These calculated values have been blurred a little, so none is exact.

For a system consisting of Sr migration by the vacancy mechanism in ZrO2 (P21/c, monoclinic, on Zr's site, paired with a vacancy of Zr, charge -6) (remark: The guest and the vacancy have formal charges of one sign, so they may repel, and be kept together only by the definition), the approximate HSE06 [0 1 0] migration barrier is about 3.05 eV.
Our approximate dielectric-dependent hybrid with spin–orbit coupling estimate of the conduction band lineup (second layer measured from the first layer) for the junction between KTa₀.₂₅Sb₀.₇₅O₃ and LaAl₀.₂₅In₀.₇₅O₃ grown on LaAl₀.₂₅In₀.₇₅O₃(001) (remark: this method failed a lab check: barrier for electrons) is 3.48 eV.
If you need the (0/2−) charge transition level above the VBM for Si_Al–Zn_Al in wurtzite AlN (P6₃mc, hexagonal) (remark: at or just beyond a band edge in HSE06), approximate r2SCAN gives about 5.42 eV.
System: the junction between InP and In₀.₅Ga₀.₅As₀.₇₅P₀.₂₅ grown on InP(001); functional: approximate HSE06 with spin–orbit coupling; valence band lineup (first layer measured from the second layer): about -0.28 eV.
If you need the n-type SBH for 6H-SiC(0001) contacted by TaCr₂ (remark: this method failed its lab check), approximate r²SCAN with HSE06 band edges gives about 0.85 eV.
The approximate r2SCAN result for the [0 0 1] migration barrier of indium hopping between interstitial positions in zircon-type HfSiO₄ (+3 charge state) is 0.25 eV.
Checked the approximate HSE06 metastable (−/2−) charge transition level below the CBM for N_O–Va_Y in bixbyite Y₂O₃ and got 2.48 eV.
Method: approximate r2SCAN; property: partition energy ΔE_part (in Ge relative to in Si); structure: the O interstitial at the interface between Ge and the Si(001) substrate (1.69×10¹⁴ per cm²) (remark: a nearly equal site gives another shift); value: about 1.59 eV.
For the binding energy (neutral defects, > 0 is attractive) of Mg on Al's site next to Mg on Al's site in rhombohedral LaAlO3 (R-3c) (remark: the host may rearrange around Mg_Al–Mg_Al(0)), approximate HSE06 yields about 0.6 eV.
In the approximate r2SCAN description of S in place of N at the interface of AlN on GaN(0001) (2.85×10¹⁴ per cm²), the energy to transfer the dopant from the GaN interior to the interface is 0.01 eV.
According to approximate r²SCAN+rVV10 with HSE06 band edges, the n-type SBH for P-421c Pd4S(100) on F-43m BeTe(110) (remark: this method failed a lab check: a barrier's change between two metals on one substrate) equals about 1.3 eV.
Question: For Hf_Si–P_Si in beta-Si₃N₄, what is the binding energy (neutral defects, > 0 is attractive) in approximate HSE06? Answer: 0.85 eV.
